# Values estimated by a neural network for possibly hypothetical materials (not first-principles results)

crystal; space group; case; method; remark; result
Co; Im-3m; dilute Sr solute; ML-r2SCAN; -; enthalpy of solution from the pure element 4.74 eV
monoclinic ZnB16Pt7; Cm, monoclinic; (1 1 0) surface plane; ML-r2SCAN; -; surface energy 1.56 J m-2
cubic intermetallic HfTiMo4; F-43m, cubic; -; ML-r2SCAN; -; estimated band gap 0.00 eV
cubic GaP(110) on rhombohedral KYS2(10-14); -; -; ML-r2SCAN+rVV10 with HSE06 band edges; -; valence band discontinuity ΔEv (positive if higher in the film) 1.06 eV
a-As42Se39La19; -; -; ML-r2SCAN+rVV10; a learned potential made the glass; mass density (ρ) 5.22 g/cm³
orthorhombic intermetallic Ni5PtZn6; Cmmm, orthorhombic; migration of the Pt vacancy, path: the easiest; ML-r2SCAN on a learned potential's paths; -; migration barrier 2.30 eV
cubic intermetallic SmPtZn; F-43m, cubic; -; ML-r2SCAN+rVV10; -; formation energy from the elements -0.86 eV atom⁻¹
rhombohedral intermetallic Ba2AgZn; R3m, rhombohedral; -; ML-r2SCAN+rVV10; -; bulk elastic modulus 15.4 GPa
trigonal Sr2CdMgO2Se2; P3m1, trigonal; neutral O vacancy, in the oxygen-rich limit; ML-r2SCAN; -; ΔEf 4.22 eV
Pt(111)/1L TiS3; -; -; ML-r2SCAN+rVV10 with HSE06 band edges; this method failed a lab check; n-type SBH 0.24 eV
triclinic Ba3Ta6Si12Te2O46; P-1, triclinic; -; ML-r2SCAN; -; high-frequency dielectric constant 3.35
VSi3Rh3W2; C222; W migration by the interstitial mechanism, path: the easiest; ML-r2SCAN on a learned potential's paths; -; migration barrier 1.04 eV
amorphous Sb39As18Se43; -; -; ML-r2SCAN with HSE06's shift; "a learned potential made the glass; this method failed a lab check"; estimated Tauc gap 0.92 eV
TlCd4O5; I4/m; -; ML-PBEsol; -; formation energy from the elements -0.96 eV atom⁻¹
film of cubic TbTe(100) on monoclinic TiS3(001); -; -; ML-r2SCAN+rVV10 with HSE06 band edges; "this method failed a lab check; 4f levels left out"; n-type SBH 0.19 eV
FeAuO2; P41212; -; ML-r2SCAN+U and HSE06; -; high-frequency dielectric constant 5.66